ML estimates for materials that may not exist (not simulated directly)

| formula | symmetry | method | Poisson ratio |
|---|---|---|---|
| AuEr | Pbcm, #57 | ML-r2SCAN meta-GGA | 0.387 |
| LaZn2Ga4 | Cmmm | ML-r2SCAN meta-GGA | 0.335 |
| La₂AsS | Cmcm, #63 | ML-r2SCAN meta-GGA | 0.260 |
| Fe₂AuIrCa | P1, #1 | ML-r2SCAN meta-GGA | 0.351 |
| Y₁₂Al₄V₃Ge₂₀Rh₂₁ | P2₁/m, #11 | ML-r2SCAN meta-GGA | 0.297 |
| HfBe₄PbO₇ | F4̄3m, #216 | ML-r2SCAN meta-GGA | 0.259 |
| Mo₄Sc₆SrN₁₄ | P4/nmm, #129 | ML-r2SCAN meta-GGA | 0.283 |
| Y₂TiTcB₂Te₆Rh₇ | I4/mmm, #139 | ML-r2SCAN meta-GGA | 0.295 |
| CuY₃Si₃ | C2/m, #12 | ML-r2SCAN meta-GGA | 0.212 |
| ordered Hf₁.₅Ti₁.₅Al | Pmmm, #47 | ML-r2SCAN meta-GGA | 0.255 |
| Si₂Ni₅PdRh₆F₂ | P4/mmm, #123 | ML-r2SCAN meta-GGA | 0.324 |
| Pt₄Rh₃Au₂ | C2/m, #12 | ML-r2SCAN meta-GGA | 0.355 |